Estimates for ideal, clean interfaces

* MgCu2-type ScNi₂ (111) on tetragonal ZrSiS (001): estimated r²SCAN+rVV10 ideal work of separation (W_sep) 2 J/m2
* cubic Ar (110) on orthorhombic Sb₂S₃ (101): estimated r²SCAN+rVV10 ideal work of separation (W_sep) 0.15 J/m2